# Machine-learning estimates (not calculations)

Formula; Space group; Functional; Result
Zn₃BeS₄ (zinc beryllium sulfide); Pmn2₁; ML-r²SCAN; r2SCAN gap without the coupling 3.49 eV
MoNi₂SrFr₃F₁₃; P-1; ML-r2SCAN+U; hole density of states mass 15.6 m_e